{"compound": "monoclinic Ba3K4F10", "space_group": "No. 15", "method": "ML-DFT (r2SCAN)", "band gap E_g neglecting spin-orbit coupling (r2SCAN) [eV]": 6.87}
{"compound": "triclinic Ti3Ga2Cd3O12", "space_group": "No. 1", "method": "ML-DFT (r2SCAN)", "band gap E_g neglecting spin-orbit coupling (r2SCAN) [eV]": 2.98}
{"compound": "triclinic C8H16BaN4O9S2", "space_group": "No. 2", "method": "ML-DFT (r2SCAN)", "band gap E_g neglecting spin-orbit coupling (r2SCAN) [eV]": 3.09}
{"compound": "rhombohedral PbTiB2O6", "space_group": "No. 148", "method": "ML-DFT (r2SCAN)", "band gap E_g neglecting spin-orbit coupling (r2SCAN) [eV]": 2.92}
{"compound": "orthorhombic HgCdSeCl", "space_group": "No. 55", "method": "ML-DFT (r2SCAN)", "band gap E_g neglecting spin-orbit coupling (r2SCAN) [eV]": 1.87}
{"compound": "tetragonal ScRa2HO3", "space_group": "No. 107", "method": "ML-DFT (r2SCAN)", "band gap E_g neglecting spin-orbit coupling (r2SCAN) [eV]": 3.93}
{"compound": "InGe3WO10", "space_group": "Cmmm", "method": "ML-DFT (r2SCAN)", "band gap E_g neglecting spin-orbit coupling (r2SCAN) [eV]": 1.13}
{"compound": "Ba4As2Te", "space_group": "I-42d", "method": "ML-DFT (r2SCAN)", "band gap E_g neglecting spin-orbit coupling (r2SCAN) [eV]": 1.49}
{"compound": "tetragonal AlDyBa7Se13", "space_group": "No. 82", "method": "ML-DFT (r2SCAN)", "remark": "4f levels left out", "band gap E_g neglecting spin-orbit coupling (r2SCAN) [eV]": 1.68}
{"compound": "triclinic C4H8Cl2CuO2", "space_group": "No. 1", "method": "ML-DFT (r2SCAN)", "band gap E_g neglecting spin-orbit coupling (r2SCAN) [eV]": 1.37}
{"compound": "orthorhombic P8O", "space_group": "No. 29", "method": "ML-DFT (r2SCAN)", "band gap E_g neglecting spin-orbit coupling (r2SCAN) [eV]": 1.65}
{"compound": "orthorhombic HgPdSCl", "space_group": "No. 55", "method": "ML-DFT (r2SCAN)", "band gap E_g neglecting spin-orbit coupling (r2SCAN) [eV]": 0.71}
{"compound": "orthorhombic Cs3FPo", "space_group": "No. 63", "method": "ML-DFT (r2SCAN)", "band gap E_g neglecting spin-orbit coupling (r2SCAN) [eV]": 2.19}
{"compound": "trigonal Zn2SrRb3F9", "space_group": "No. 164", "method": "ML-DFT (r2SCAN)", "band gap E_g neglecting spin-orbit coupling (r2SCAN) [eV]": 5.41}
{"compound": "monoclinic C7H5ClBr2O", "space_group": "No. 14", "method": "ML-DFT (r2SCAN)", "band gap E_g neglecting spin-orbit coupling (r2SCAN) [eV]": 3.50}
{"compound": "orthorhombic ZnKF3", "space_group": "No. 63", "method": "ML-DFT (r2SCAN)", "band gap E_g neglecting spin-orbit coupling (r2SCAN) [eV]": 4.99}
{"compound": "orthorhombic Mo2HfO8", "method": "ML-DFT (r2SCAN)", "band gap E_g neglecting spin-orbit coupling (r2SCAN) [eV]": 3.68}
{"compound": "orthorhombic V4Li9Rb3O16", "space_group": "No. 53", "method": "ML-DFT (r2SCAN)", "band gap E_g neglecting spin-orbit coupling (r2SCAN) [eV]": 4.10}
{"compound": "Ag2AuCl5", "space_group": "I4mm", "method": "ML-DFT (r2SCAN)", "band gap E_g neglecting spin-orbit coupling (r2SCAN) [eV]": 0.53}
{"compound": "beta-HfF4", "method": "ML-DFT (r2SCAN)", "band gap E_g neglecting spin-orbit coupling (r2SCAN) [eV]": 6.81}
{"compound": "monoclinic U2Y4Rb3K3Te12", "space_group": "No. 12", "method": "ML-DFT (r2SCAN)", "band gap E_g neglecting spin-orbit coupling (r2SCAN) [eV]": 0.59}
{"compound": "orthorhombic Ga4CeNaS8", "space_group": "No. 70", "method": "ML-DFT (r2SCAN)", "band gap E_g neglecting spin-orbit coupling (r2SCAN) [eV]": 1.11}
{"compound": "triclinic GdPSe2S2", "space_group": "No. 2", "method": "ML-DFT (r2SCAN)", "band gap E_g neglecting spin-orbit coupling (r2SCAN) [eV]": 1.86}
{"compound": "tetragonal AuLaOSe", "space_group": "No. 129", "method": "ML-DFT (r2SCAN)", "band gap E_g neglecting spin-orbit coupling (r2SCAN) [eV]": 0.98}
{"compound": "rhombohedral Cs2IBrO6", "space_group": "No. 160", "method": "ML-DFT (r2SCAN)", "band gap E_g neglecting spin-orbit coupling (r2SCAN) [eV]": 3.55}
{"compound": "monoclinic YK3Cl6", "space_group": "No. 12", "method": "ML-DFT (r2SCAN)", "band gap E_g neglecting spin-orbit coupling (r2SCAN) [eV]": 5.76}
{"compound": "tetragonal MgTl4Se3", "space_group": "No. 140", "method": "ML-DFT (r2SCAN)", "band gap E_g neglecting spin-orbit coupling (r2SCAN) [eV]": 0.54}
{"compound": "hexagonal In2H3Sb3O9", "space_group": "No. 176", "method": "ML-DFT (r2SCAN)", "band gap E_g neglecting spin-orbit coupling (r2SCAN) [eV]": 3.64}
{"compound": "monoclinic C10H18N8S2", "space_group": "No. 15", "method": "ML-DFT (r2SCAN)", "band gap E_g neglecting spin-orbit coupling (r2SCAN) [eV]": 3.92}
{"compound": "rhombohedral Cd7Na6Ba4K6Sb12", "space_group": "No. 166", "method": "ML-DFT (r2SCAN)", "band gap E_g neglecting spin-orbit coupling (r2SCAN) [eV]": 0.52}
{"compound": "triclinic Mo2CoBiO8", "space_group": "No. 2", "method": "ML-DFT (r2SCAN)", "band gap E_g neglecting spin-orbit coupling (r2SCAN) [eV]": 0.58}
{"compound": "Na2YAcF8", "space_group": "I-4m2", "method": "ML-DFT (r2SCAN)", "band gap E_g neglecting spin-orbit coupling (r2SCAN) [eV]": 7.56}